# Output of a DFT surrogate for possibly hypothetical materials

Calculations on a CuAl2 contact on O-terminated diamond(100) with ML-DFT (r2SCAN) yield a specific interface energy γ_i of -4.49 J m-2.
With ML-r²SCAN+rVV10, we obtain for orthorhombic Hg2ZnS3 (100) (space group Imm2, no. 44) a VBM depth below vacuum of 5.96 eV.
Calculations on Ir(111) on LiNbO3(11−20) (lithium niobate structure) with ML-r²SCAN+rVV10 with HSE06 band edges yield a φ_Bn of 1.45 eV.
Calculations on a-Se0.47Te0.28P0.18Ge0.07 with ML-r²SCAN+rVV10 (remark: a learned potential made the glass) yield a per-atom formation energy of 0.01 eV/atom.